- interface between Ir(111) and HfC(001): ML-r2SCAN+rVV10 (remark: this method failed a lab check) interface separation energy 3.53 J/m2
- HoMg2O2(BO3) (space group Pbam), (101) surface: ML-r2SCAN+rVV10 E_surf 1.53 J/m2
- ordered Al0.5Ga0.5P (space group P-4m2), neutral Ga vacancy (V_Ga), Ga-rich conditions: ML-r²SCAN ΔEf 5.01 eV
- Pt3Pb on top of Si(100): ML-r2SCAN with HSE06 band edges (remark: this method failed a lab check) ΦBn 0.64 eV
- SiC (space group P63mc), V on Si's site: an ML model of the study of a defect (r2SCAN, against HSE06's band edges) (remark: further charges may be stable) formation energy of the defect with the Fermi level at mid-gap, under growth conditions that favour it 2.72 eV
- Hg3STe2 (space group Cmc21): ML-r2SCAN+rVV10 bulk modulus B 47.1 GPa
- AlBa2N3Ra (space group Pm), K substituting for Ba (K_Ba): ML-DD-RSH-CAM (remark: further charges may be stable) (0/−) charge transition level above the VBM 0.61 eV
- H9Nb2Rb5S4 (space group Immm), S vacancy (V_S), under the most favorable growth conditions for the defect: ML-r2SCAN+rVV10 with HSE06 band edges (remark: further charges may be stable) defect formation energy with EF halfway between the VBM and CBM 1.52 eV